Machine-learning estimates (not calculations):

formula	space group	case	theory	result
orthorhombic Cs1 O6 Pb1 Ta1 Zr1	#39	(100) face	ML-DFT (r2SCAN)	valence band maximum below the vacuum level 3.73 eV
rhombohedral Eu2 O7 Si2	#160	-	ML-hybrid DFT (HSE06)	predicted energy band gap 3.19 eV